Calculated results with some random noise added

Calculations on substitutional Hf on the Si sublattice in β-Si3N4 with approximate HSE06 (remark: some electrons of Hf_Si(-2) may be the host's own) yield a transition level below conduction band (-1/-2) of 0.96 eV.
Calculations on the Li_Ga-Sc_Ga complex in wurtzite GaN with approximate HSE06 yield a binding energy of the pair in charge state -1 of -0.2 eV.
With approximate r2SCAN, we obtain for Zn in interstitial configuration in the +2 charge state in SiGe, ordered as zinc blende (the real alloy is random) a hopping barrier for long-range diffusion (in all three dimensions) of 0.38 eV.
With approximate HSE06, we obtain for one N atom in place of a host O atom in the first coordination shell of one N atom in place of a host O atom in low quartz (SiO2) a binding energy associated with N_O(0) + N_O(+1) → N_O–N_O(+1) of 2.07 eV.
Calculations on phosphorus in place of one silicon atom paired with a Si_i interstitial in silicon with approximate HSE06 (remark: P_Si–Si_i(0) has rearranged away from the named sites; P_Si–Si_i(-1) has rearranged away from the named sites) yield a 0/-1 level, VBM-referenced of 1.21 eV.
Calculations on substitutional F on the O sublattice next to N on the O site in α-Al2O3 with approximate HSE06 yield a binding energy of the pair in charge state +2 of -0.21 eV.
With approximate HSE06, we obtain for one Sc atom in place of a host Hf atom as a nearest neighbour of Lu at a site normally held by Hf in monoclinic HfO2 (space group P21/c) a stabilization energy of the pair in Lu_Hf(0) + Sc_Hf(0) → Lu_Hf–Sc_Hf(0) of 0.79 eV.
Calculations on one F atom in an interstitial position immediately neighbouring S at a site normally held by C in 4H-SiC (space group P63mc) with approximate HSE06 yield a binding energy for S_C(+2) + F_i(-1) → S_C–F_i(+1) of 1.49 eV.
With approximate r2SCAN, we obtain for the -1 state of Al_Zn bound to a nearest-neighbour Zn vacancy in zinc-blende ZnTe a migration energy (in all three dimensions) of 1.35 eV.
Calculations on the nearest-neighbour configuration of the In-on-Sn substitution and Al on the Sn sublattice in rutile SnO2 (space group P42/mnm) with approximate HSE06 yield an energy gain upon Al_Sn(0) + In_Sn(0) → Al_Sn–In_Sn(0) of 0.79 eV.
Calculations on the C interstitial adjacent to the C_i defect in diamond with approximate HSE06 yield a fixed-charge binding energy for C_i(0) + C_i(+1) → C_i–C_i(+1) of 6.06 eV.
Calculations on Sc on Zr's site next to Sc on Zr's site in monoclinic ZrO2 (space group P21/c) with approximate HSE06 (remark: the host may rearrange around Sc_Zr(+1)) yield a binding energy at E_F = the host's own trapped hole's level of 0.71 eV.
Calculations on the In-on-Ga substitution and N at a site normally held by O on neighbouring sites in β-Ga2O3 (space group C2/m) with approximate HSE06 yield a +1/0 level relative to the VBM of 1.93 eV.
With approximate r2SCAN, we obtain for Sb_int^-1 in BN (hexagonal) (remark: The lowest form's or the saddle's largest moves, in the smaller cell and then in HSE06, add up to over 0.8 Å, so HSE06's value is less sure) a migration enthalpy (within the (0 0 1) plane) of 0.09 eV.
Calculations on the first-neighbour pair formed by an interstitial H atom and the Ge vacancy in quartz-type GeO2 with approximate HSE06 (remark: v_Ge–H_i(+1) can rearrange into a lower defect; v_Ge–H_i can rearrange into a lower defect; v_Ge can rearrange into a lower defect) yield a pair binding energy (v_Ge(0) + H_i(+1) → v_Ge–H_i(+1)) of 1.58 eV.
Calculations on the +2 state of Mg_i in Cu2O (cuprite) with approximate r2SCAN (remark: The lowest form's or the saddle's largest moves, in the smaller cell and then in HSE06, add up to over 0.8 Å, so HSE06's value is less sure) yield a diffusion barrier (in all three dimensions) of 0.49 eV.
Calculations on Te_As bound to a nearest-neighbour As vacancy carrying total charge -2 in BAs (zinc-blende) with approximate HSE06 (remark: In r2SCAN the search met a form with two or more host atoms on other elements' sites, 8.0 eV under the path's top; The r2SCAN search in 64 sites also met a path whose top is at only about 7.8 eV; The program warned of excitonic_instability at the lowest form or on the highest hop, so an electronic state may not be the lowest) yield an activation energy for migration (in all three dimensions) of 9.49 eV.
Calculations on Be on Al's site next to Be on Al's site in wurtzite AlN with approximate HSE06 yield a binding energy (positive if they attract) (Be_Al(-1) + Be_Al(-1) → Be_Al–Be_Al(-2)) of -0.23 eV.
Calculations on an empty Ga lattice site and one Zn atom in place of a host Ga atom on neighbouring sites in zinc-blende GaP (space group F-43m) with approximate HSE06 (remark: Zn_Ga–v_Ga(0) can rearrange into a lower defect; the host may rearrange around Zn_Ga–v_Ga(0); Zn_Ga–v_Ga(-1) can rearrange into a lower defect; the host may rearrange around Zn_Ga–v_Ga(-1); Zn_Ga–v_Ga can rearrange into a lower defect) yield a transition level for 0/-1 relative to the VBM of 0.61 eV.
With approximate HSE06, we obtain for the H_i-H_i pair in CuAu-I ordered InGaAs2 (an ordered alloy) a neutral binding energy of 1.78 eV.
With approximate HSE06, we obtain for a nearest-neighbor pair of zirconium on the yttrium site and germanium on the yttrium site in cubic Y2O3 (space group Ia-3) a E_B (neutral) of 2.64 eV.
With approximate r2SCAN, we obtain for migration of interstitial Ni in Ge (space group Fd-3m) (diamond-cubic, charge 0) a migration barrier (in all three dimensions) of 0 eV.
Calculations on Fe interstitial, q = 0 in MoS2 (space group P63/mmc) (bulk 2H, unpaired electrons: 2) with approximate r2SCAN (remark: By the program's test, r2SCAN's top is a crossing of two electronic states, and not a smooth saddle; In r2SCAN, at the highest saddle, 1.0 electrons are in levels that lie above the host's conduction edge or under 0.15 eV below it, so they may be the host's, and the defect may not hold this charge there) yield a migration barrier (within the (0 0 1) plane) of 0.57 eV.
Calculations on C substituting for O as a nearest neighbour of Sn occupying one In site in bixbyite In2O3 with approximate HSE06 yield a binding energy of the 0 complex of 0.11 eV.
Calculations on Pt atom at an interstitial site, q = 0 in HfSiO4 (space group I41/amd) (zircon-type) with approximate HSE06 yield a hopping barrier for long-range diffusion (along [0 0 1]) of 0.89 eV.
Calculations on the nearest-neighbour pair of O occupying one P site and a single In vacancy in zinc-blende InP with approximate HSE06 (remark: O_P–v_In can rearrange into a lower defect; v_In can rearrange into a lower defect) yield a reaction energy gain for O_P(+1) + v_In(-1) → O_P–v_In(0) of 1.37 eV.
Calculations on In on interstitial sites [+1] in ZrSiO4 (zircon-type) with approximate r2SCAN yield a long-range migration barrier (along [0 0 1]) of 0.09 eV.
Calculations on the Sr_La-Sr_La pair in rhombohedral LaAlO3 (space group R-3c) with approximate HSE06 yield a binding energy (positive if they attract) (between neutral defects) of 0.08 eV.
Calculations on the interstitial In atom, q = +3 in wurtzite BeO with approximate HSE06 (remark: In r2SCAN a form with the displaced host atom further from the guest, or the host further rearranged, lies up to 0.2 eV below the lowest compact form) yield a migration barrier (within the (0 0 1) plane) of 2.39 eV.
With approximate HSE06, we obtain for an O atom occupying an As site next to a missing As atom in zinc-blende GaAs (remark: the host may rearrange around O_As–v_As(0); O_As–v_As(-2) can rearrange into a lower defect; the host may rearrange around O_As–v_As(-2); O_As–v_As can rearrange into a lower defect) a transition level above valence band (0/-2) of 1.09 eV.
Calculations on the Al_La-O_i pair in hexagonal La2O3 with approximate HSE06 yield an energy gain upon Al_La(+1) + O_i(0) → Al_La–O_i(+1) of 0.45 eV.
With approximate r2SCAN, we obtain for Ti_Zn bound to a nearest-neighbour Zn vacancy, q = 0 in ZnO (wurtzite) a migration barrier (within the (0 0 1) plane) of 1.86 eV.